Approximate values from a learned model for possibly hypothetical materials (not calculations)

ML-r2SCAN+rVV10 run on Ni(111) on Pd2Si(0001) (remark: this method failed a lab check) finished: work of adhesion W_ad (at most 2γ_metal) = 3.28 J m⁻²
ML-r2SCAN+rVV10 run on monoclinic As6Mn5S in C2/m, no. 12 finished: volume-normalized absorption cross section of a small nanosphere in water (400–700 nm) = 16.7 μm²/μm³
ML-r2SCAN shifted to the HSE06 gap run on tetragonal lanthanum rhenium oxide (La2ReO5) in I4/m, no. 87 finished: n(E ⊥ c) at 589 nm = 2.40
ML-r²SCAN run on cubic Mg6In3Ag3Se8S4 in I2_13, no. 199 finished: energy separation to the next conduction band = 0.84 eV
ML-r²SCAN run on cubic strontium copper sulfide (SrCu3S4) in Pm-3n, no. 223, (110)-oriented surface finished: direction-averaged surface stress (tensile positive) = 0.36 N/m
ML-r²SCAN run on monoclinic Sr2Zn3Ga intermetallic in Cm, no. 8 finished: elastic stiffness constant C11 = 70 GPa
ML-r²SCAN run on tetragonal Ti4In16Ni3Rh9 intermetallic in P422, no. 89 finished: L* = 76.6
ML-r2SCAN+rVV10 run on GeMoSeS3 in C2/m finished: κ_L,min = 0.611 W/m-K